Output of a DFT surrogate for real and hypothetical materials (not simulated directly):

We ran ML-r²SCAN on Ca2BSbO6 (P1) and found that its hole effective mass is 8 m_e. We ran ML-r²SCAN+U on V_O[0] in Mn(SO4)2·2H2O (P-1, No. 2) (O-rich growth conditions) and found that its defect formation enthalpy ΔH_f is 1.2 eV. When the (010) facet of V2Ta (Cmcm, No. 63) is calculated with ML-r²SCAN, the adsorption energy E_ads of H at the r2SCAN level is -1.1 eV. We ran ML-r²SCAN on Y2SiSe (I4_1/amd, No. 141) and found that its shear modulus μ is 50 GPa. We ran ML-r²SCAN with HSE06 band edges on β-Ga2O3 (001) with a Ru2P overlayer (remark: this method failed a lab check) and found that its electron Schottky barrier is 0.9 eV. We ran ML-GGA-PBEsol on Ni6Al7C5 (P-62m) and found that its shear modulus μ is 83 GPa. We ran ML-r²SCAN on NiMo3 (P4/mmm, No. 123) and found that its compression modulus is 264 GPa. We ran ML-r²SCANh on MgMoO4 (P2/c, No. 13) and found that its electronic contribution to the dielectric constant is 4.3.